Machine-learning estimates, not calculations

AgInS2(110) [I-42d] with a TaN(10-11) [P-6m2] overlayer / ML-predicted r2SCAN+rVV10 (remark: this method failed a lab check: work of separation) / work of separation 3 J/m²
Rb2O(100) [Fm-3m] with a Ti9Se2(010) [Pbam] overlayer / ML-predicted r2SCAN+rVV10 (remark: this method failed a lab check: work of separation) / work of separation 0.4 J/m²
TaB(010) [Cmcm] with a WSi2(001) [I4/mmm] overlayer / ML-predicted r2SCAN+rVV10 / work of separation 5.4 J/m²
P21/m TaSe3(10-2) on Pm-3n W(110) / ML-predicted r2SCAN+rVV10 / work of separation 2.4 J/m²
V(110)/SrVO3(110) / ML-predicted r2SCAN+rVV10 (remark: this method has passed no lab check, and failed one on pairs that react) / work of separation 3.1 J/m²
Bi(01-12) [R-3m] with a ScB12(100) [Fm-3m] overlayer / ML-predicted r2SCAN+rVV10 / work of separation 1.2 J/m²
Pnma Cs2S(100) on I41/amd TiO2(112) / ML-predicted r2SCAN+rVV10 / work of separation 0.4 J/m²
SnS2(0001) [P-3m1] with an Y2C(0001) [R-3m] overlayer / ML-predicted r2SCAN+rVV10 (remark: this method failed a lab check: work of separation) / work of separation 3.5 J/m²
P6/mmm MgB2(0001) on P63/mmc NbSe2(0001) / ML-predicted r2SCAN+rVV10 / work of separation 1.6 J/m²
Ibam Ti6Ge5(010) on Pm-3m NdCd(110) / ML-predicted r2SCAN+rVV10 / work of separation 2.3 J/m²
P42/mnm MoO2(101) on P63/mmc Tc(0001) / ML-predicted r2SCAN+rVV10 / work of separation 3 J/m²
Sb2Se3(101) [Pnma] with a BaTiO3(010) [Amm2] overlayer / ML-predicted r2SCAN+rVV10 / work of separation 0.5 J/m²
NdPt2(110) [Fd-3m] with a Ta2GaC(0001) [P63/mmc] overlayer / ML-predicted r2SCAN+rVV10 / work of separation 4.2 J/m²
NbB(111) [Cmcm] with a K(111) [Im-3m] overlayer / ML-predicted r2SCAN+rVV10 / work of separation 1.1 J/m²
P42/mnm ZnF2(101) on R-3m RbTbSe2(10-14) / ML-predicted r2SCAN+rVV10 / work of separation 0.7 J/m²
ZnS(0001)A [P63mc] with an As(0001) [R-3m] overlayer / ML-predicted r2SCAN+rVV10 (remark: this method failed a lab check: work of separation) / work of separation 0.3 J/m²
Sr4P2O(001) [I4/mmm] with a Cr5B3(001) [I4/mcm] overlayer / ML-predicted r2SCAN+rVV10 (remark: this method failed a lab check: work of separation) / work of separation 2 J/m²
In(001) [I4/mmm] with a Nb21S8(100) [I4/m] overlayer / ML-predicted r2SCAN+rVV10 / work of separation 2.2 J/m²
6H SiC(0001)B with a RuAs2(001) [Pnnm] overlayer / ML-predicted r2SCAN+rVV10 / work of separation 3.4 J/m²
Al(001)/Ti2N(110) / ML-predicted r2SCAN+rVV10 (remark: this method has passed no lab check, and failed one on pairs that react) / work of separation 3.2 J/m²
ZrSiO4(100) [I41/amd] with an InGaO3(0001) [P63/mmc] overlayer / ML-predicted r2SCAN+rVV10 / work of separation 1 J/m²
Rh(100) [Fm-3m] with a CoSi2(111) [Fm-3m] overlayer / ML-predicted r2SCAN+rVV10 / work of separation 4.7 J/m²
ZrW2(110) [Fd-3m] with a Th(111) [Fm-3m] overlayer / ML-predicted r2SCAN+rVV10 / work of separation 3.5 J/m²
RhSi(110) [P213] with a W2C(010) [Pbcn] overlayer / ML-predicted r2SCAN+rVV10 / work of separation 3.9 J/m²
ZrN(100) [Fm-3m] with a LaMg2(111) [Fd-3m] overlayer / ML-predicted r2SCAN+rVV10 / work of separation 1.7 J/m²
InF3(0001) [R-3c] with a TaNi3(001) [Pmmn] overlayer / ML-predicted r2SCAN+rVV10 (remark: this method failed a lab check: work of separation) / work of separation 1.3 J/m²
Hf(0001) [P63/mmc] with a TaSi2(10-10) [P6422] overlayer / ML-predicted r2SCAN+rVV10 / work of separation 4.2 J/m²
Zr3GeO8(001) [I-42m] with a ZrC(100) [Fm-3m] overlayer / ML-predicted r2SCAN+rVV10 (remark: this method failed a lab check: work of separation) / work of separation 1.5 J/m²
Ti5Se4(110) [I4/m] with a NiS(02-21) [R3m] overlayer / ML-predicted r2SCAN+rVV10 / work of separation 1.3 J/m²
FePt(100) [P4/mmm] with a Zr2Se(100) [Pnnm] overlayer / ML-predicted r2SCAN+rVV10 / work of separation 3.4 J/m²
Li2O(111) [Fm-3m] with a ScPt3(100) [Pm-3m] overlayer / ML-predicted r2SCAN+rVV10 (remark: this method failed a lab check: work of separation) / work of separation 1 J/m²
Ga2O3(100) [C2/m] with a V(110) [Im-3m] overlayer / ML-predicted r2SCAN+rVV10 (remark: this method failed a lab check: work of separation) / work of separation 2.7 J/m²